Values estimated by a neural network for real and hypothetical materials

With ML-DFT-r2SCAN, we obtain for BaCeTe [P213] an ωp of 1.21 eV. Calculations on In2Er2ScGe(001) surface [Cmcm, orthorhombic] with ML-DFT-r2SCAN yield a workfunction of 3.52 eV. With ML-r2SCAN+rVV10, we obtain for the (100) surface of Al3TcO6 [P2/c] a surface energy σ of 1.83 J m⁻². Calculations on Pb2MoO8S [I-4, tetragonal] with ML-r2SCAN+rVV10 yield a hole effective mass of 1.75 m_0. With ML-r2SCAN+rVV10, we obtain for Au(111) on top of Ga-terminated Ti2GaC(0001) (remark: this method failed a lab check) a work of separation of 2.54 J m⁻². Calculations on Mo5O9 [P1, triclinic] with ML-DFT-HSE06 yield a high-frequency dielectric constant ε∞ of 9.6. With ML-DFT-r2SCAN, we obtain for SrBS2 [C2/m, monoclinic] a ΔEf of -1.39 eV atom⁻¹. Calculations on a-In0.51Zn0.24Sn0.21Ti0.04Ox with ML-DFT-r2SCAN (remark: a learned potential made the glass) yield a static dielectric constant ε0 of 15.9. With ML-DFT-r2SCAN, we obtain for TlP3O8 [P-3, trigonal] an ion-clamped dielectric constant (r²SCAN) of 2.79. With ML-DFT-r2SCAN, we obtain for the (010) surface of Sr4YEr3Ag4S12 [P-1] (from the bulk band edges) (remark: 4f levels left out) an IP of 4.80 eV. With ML-r2SCAN+rVV10 with HSE06 band edges, we obtain for P4/mmm CoPt(100) on R-3m Sr3P2O8(0001) (remark: this method failed a lab check) a Schottky barrier height for electrons of 3.73 eV. Calculations on bilayer VGaI with ML-r2SCAN+rVV10 (remark: this method failed a lab check) yield a work of separation of 0.283 J m⁻². With ML-DFT-r2SCAN, we obtain for Sn2ThO6(20-1) surface [C2/m, monoclinic] an IP of 7.30 eV. Calculations on YPO4 [I4_1/amd, tetragonal] with ML-DFT-r2SCAN (remark: without LO-TO splitting) yield a highest phonon wavenumber at q = 0 (without LO–TO splitting) of 1065 1/cm. With ML-r2SCAN on a learned potential's paths, we obtain for Vac_Sr migration in Ru2MgSr3 [P4/mmm, tetragonal] (path: the easiest) a migration energy of 0.43 eV. Calculations on the Zn0.25Cd0.75Se/GaSb heterojunction grown on InP(110) with ML-HSE06 + spin-orbit coupling (remark: this method failed a lab check) yield a valence-band offset (Zn0.25Cd0.75Se minus GaSb) of -1.66 eV. With ML-DFT-HSE06, we obtain for ordered Hf0.5Zr0.5S3 [Pm, monoclinic] a predicted E_gap of 1.97 eV. With ML-DFT-r2SCAN, we obtain for Pd6IrSnBi [P-31c, trigonal] a predicted E_gap of 0.00 eV. With ML-r2SCAN+rVV10, we obtain for CuZn(110) on top of α-cristobalite-type SiO2(001) (remark: this method failed a lab check) a work of separation of 1.56 J m⁻². With ML-DFT-r2SCAN, we obtain for KLaO2 [Cmcm] (remark: without LO-TO splitting) a highest phonon wavenumber at q = 0 (without LO–TO splitting) of 447 1/cm. Calculations on the crystalline Tl3WC4/ZrO2 interface, interfacial oxygen 4.5 nm⁻² with ML-DFT-r2SCAN (remark: a learned potential made the glass; this method failed a lab check) yield a gate electrode EWF of 4.28 eV. Calculations on BiK18P5 [Cm, monoclinic] with ML-r2SCAN+rVV10 yield a predicted E_gap of 0.53 eV. Calculations on Li2AgTcCl8 [C2/m] with ML-DFT-r2SCAN yield a me* of 1.65 m_0. With ML-DFT-r2SCAN, we obtain for GeB31CN31(01-18) surface [R3m, rhombohedral] an IP of 5.79 eV. With ML-DFT-r2SCAN, we obtain for GaZr2C [R-3m, rhombohedral] a resistivity ρ at 300 K of 24.1 uOhm cm. Calculations on a-Si0.69B0.23Na0.05Al0.03Ox with ML-r2SCAN+rVV10 (remark: a learned potential made the glass) yield a density (d) of 2.15 g/cm^3. With ML-r2SCAN+rVV10, we obtain for bilayer NbC4O4Br(H2O)2 (remark: this method failed a lab check) a work of separation of 0.303 J m⁻². With ML-r2SCAN+rVV10, we obtain for Cu3Si3B10H12Cl2 [P2_1, monoclinic] a ΔEf of -0.15 eV atom⁻¹. Calculations on a boron antisite on the silicon site in CaSiB2O6 [R-3, rhombohedral] (Δμ at the growth limit of lowest defect ΔHf) with ML-r2SCAN with HSE06 band edges (remark: further charges may be stable) yield a defect formation energy at mid-gap of 1.68 eV. Calculations on Cu3Ba2Si [Pmm2, orthorhombic] with ML-r2SCAN, from the Fermi surface yield an average unscreened plasma frequency of 3.24 eV. With ML-GW (G0W0@r2SCAN), we obtain for Hg2CaF6 [P321, trigonal] a predicted E_gap of 4.82 eV. With ML-DFT-PBEsol, we obtain for IrTiTc4(112) surface [P4/mmm, tetragonal] a workfunction of 4.67 eV.